Estimates for ideal, clean interfaces

Cd (0001) in contact with Nb2C (0001) by surrogate r2SCAN+rVV10 (remark: this method has passed no lab check, and failed one on pairs that react) => work of interfacial separation per unit area 2.91 J/m^2
rhombohedral Ba2PCl (0001) grown on tetragonal La2O2Te (103) by surrogate r2SCAN+rVV10 => interface separation energy 0.41 J/m^2
trigonal HfTe2 (0001) grown on trigonal Ag2F (10-10) by surrogate r2SCAN+rVV10 => interface separation energy 0.66 J/m^2
orthorhombic TiSi (001) grown on hexagonal Ta4AlC3 (0001) by surrogate r2SCAN+rVV10 => interface separation energy 3.91 J/m^2